Estimates, from a fitted model

# ML-estimated H_V [gigapascals]; ML-estimated bulk modulus [GPa]; ML-estimated mean atomic volume [Å³]
Y0.92Sc0.08B6, 25.2 167 9.8
LaC0.9603N0.0297, 5.8 73 21
Mn5SiGa2, 6.9 111 13.3
Nd0.7Pr0.3H1.9, 3.58 69 13.9
Tl4GeSe3, 1.01 26.1 28
Al5Ge3, 4.43 71 18.9
SrFe2, 3.26 60 20
Yb0.4Li0.6Al, 2.89 51 19.9
NdB4Rh, 18.0 198 10.9
Co5SiB2, 11.6 225 9.4
Cs2Ge, 0.84 11.7 45
Ca0.7La0.3Fe0.702Pd0.298As2, 4.77 77 20
SnAs2, 2.32 51 23
Rb2Sb2Se2S3, 0.71 17.2 31
ZrFe2Sb4Pt4, 5.3 138 19.7
SmO2Si2, 8.7 108 15.9
TiTe5, 1.50 27.0 31
Sc23Ir6, 3.63 84 21
Zr2SnGe (P63/mmc), 4.46 115 21
KH0.99Br0.01, 0.56 14.7 23
Li2ZnWO5, 6.1 95 10.7
YbZn2Ag9As2P33, 5.3 66 19.6
HfNbMo, 4.40 173 18.6
DyAlSiH15C24, 2.82 15.3 11.9
Mn2.75Pt0.25In, 4.26 92 15.8
TaCoPW, 11.7 276 13.5
Zr0.8Ti1.2O4, 9.4 170 11.1
HoSi2C2, 8.2 144 12.8
Cu3S2, 1.08 89 15.6
Nb2P0.1As0.9Ge, 6.1 167 16.9
Pt2AlB2, 11.9 226 11.4
EuCeCuSe3, 1.99 50.1 25